Calculated results with some random noise added

When the interstitial Ca atom, q = +2 in garnet Y3Al5O12 is calculated with approximate r2SCAN, the migration enthalpy (in all three dimensions) is 1.61 eV.